{"compound": "a-Ge0.26Si0.1Se0.41S0.23", "method": "ML-r2SCAN+D3", "remark": "a learned potential made the glass", "estimated gap without tail states [eV]": 1.97}
{"compound": "ordered Mg3As1.5P0.5", "space_group": "No. 164", "method": "ML-r2SCAN+rVV10", "hole mass [m_e]": 0.54}
{"compound": "Ni2ZnAl2Si", "space_group": "No. 122", "method": "ML-r2SCAN", "estimated band gap [eV]": 0.00}
{"compound": "ordered FrBr0.25Cl0.75 (021)", "space_group": "No. 65", "method": "ML-r2SCAN+rVV10", "ionization potential [eV]": 5.46}
{"compound": "a-Hf0.35Te0.32Se0.33", "method": "ML-r2SCAN+rVV10", "remark": "a learned potential made the glass", "formation energy [eV/atom]": -0.97}
{"compound": "Zr30Al2Tl2Zn3In3", "space_group": "Pm-3", "method": "ML-r2SCAN", "formation energy [eV per atom]": -0.21}
{"compound": "strontium zinc oxide (SrZnO2)", "space_group": "No. 33", "system": "(010)-oriented surface, from the bulk band edges", "method": "ML-r2SCAN", "ionization potential [eV]": 4.35}
{"compound": "Tm3AsS3", "space_group": "No. 161", "system": "neutral vacancy on the S sublattice (VS), S-rich", "method": "ML-r2SCAN", "formation energy [eV]": 4.48}
{"compound": "Na2(BH4)(NH2)", "space_group": "No. 4", "method": "ML-r2SCAN", "remark": "without LO-TO splitting", "highest zone-center phonon frequency [cm⁻¹]": 3469}
{"compound": "a-HfLaOxNy (Hf:La = 88:12, O:N = 95:5)", "method": "ML-r2SCAN+rVV10", "remark": "a learned potential made the glass", "Young's modulus [GPa]": 139}
{"compound": "Y4PdZn (110)", "space_group": "No. 216", "method": "an ML model of the study of adsorption in HSE06 (starting from r2SCAN's structures)", "adsorption energy of S by HSE06 [eV]": -3.88}
{"compound": "Ga0.125Al0.875N/In0.25Al0.1875Ga0.5625N heterojunction grown on In0.125Ga0.875N(0001)", "method": "ML-HSE06 with spin–orbit coupling", "remark": "this method failed a lab check", "electron barrier from the first layer into the second [eV]": -1.41}
{"compound": "CrNiO2", "space_group": "R-3m", "system": "(001) surface", "method": "ML-r2SCAN", "work function [eV]": 4.18}
{"compound": "Al5As3Te3", "space_group": "Pmm2", "system": "temperature: 300", "method": "ML-r2SCAN+rVV10", "mean lattice thermal conductivity with one isotope of each element at 300 K by the Boltzmann equation in r2SCAN [W/(m K)]": 10.8}
{"compound": "Ru3Fe/amorphous SiO2 interface", "method": "ML-r2SCAN", "remark": "a learned potential made the glass", "unrelaxed work of separation [J/m²]": 0.90}
{"compound": "La3Hf2Al6Ni4Rh4", "space_group": "No. 6", "method": "ML-r2SCAN", "shear modulus [GPa]": 40.9}
{"compound": "Rb2KTe3", "space_group": "No. 55", "method": "ML-r2SCAN+rVV10", "hole mass [m_e]": 1.17}
{"compound": "KTa3O6(SeO3)2", "space_group": "P63", "method": "ML-r2SCAN", "hole mass [m_e]": 5.8}
{"compound": "MnCd2GeTe4", "space_group": "No. 121", "method": "ML-r2SCAN and r2SCAN+rVV10", "electronic permittivity": 9.2}
{"compound": "amorphous Sn49Ga22Zn16Hf13 oxide", "method": "ML-r2SCAN+rVV10", "remark": "a learned potential made the glass", "Young's modulus [GPa]": 127}
{"compound": "Sc8PTe3O3", "space_group": "No. 166", "method": "ML-r2SCAN", "plasma frequency [eV]": 2.24}
{"compound": "a-SiScTiOxNy (Si:Sc:Ti = 85:10:5, O:N = 94:6)", "method": "ML-r2SCAN", "remark": "a learned potential made the glass", "formation energy [eV/atom]": -2.86}
{"compound": "La12InGa5", "space_group": "No. 71", "method": "ML-r2SCAN+rVV10", "bulk modulus [GPa]": 40.4}
{"compound": "BiInTe", "space_group": "No. 62", "method": "ML-r2SCAN", "remark": "without LO-TO splitting", "highest zone-center phonon frequency [cm⁻¹]": 177}
{"compound": "a-Hf0.86Si0.14O2", "method": "ML-r2SCAN+rVV10", "remark": "a learned potential made the glass", "formation energy [eV/atom]": -3.62}
{"compound": "Mg2VN3", "space_group": "Cmc21", "system": "interstitial Mg, in the growth that favours it most", "method": "ML-r2SCAN with HSE06 band edges", "remark": "further charges may be stable", "formation energy with Fermi level in mid gap [eV]": 1.26}
{"compound": "SrSnSe3", "space_group": "Pm-3m", "system": "Sr migration by the interstitial mechanism, charge: 2, path: the easiest", "method": "ML-HSE06 on a learned potential's paths", "migration barrier [eV]": 0.60}
{"compound": "Gd3BiO6", "space_group": "R-3m", "system": "O vacancy, in the growth that favours it most", "method": "ML-r2SCAN with HSE06 band edges", "remark": "further charges may be stable", "formation energy with Fermi level in mid gap [eV]": 2.11}
{"compound": "CaPdAgSn", "space_group": "F-43m", "method": "ML-r2SCAN", "shear modulus [GPa]": 20.2}
{"compound": "CuZn(110) on NbN(110) (rock salt structure)", "method": "ML-r2SCAN+rVV10", "remark": "this method failed a lab check", "work of separation [J/m²]": 2.73}
{"compound": "FrRa2Ta3O10", "space_group": "No. 123", "method": "ML-r2SCAN", "hole mass [m_e]": 2.66}
{"compound": "YGe(010)/KLuS2(0001) contact", "method": "ML-r2SCAN+rVV10 with HSE06 band edges", "remark": "this method failed a lab check", "electron barrier [eV]": 2.07}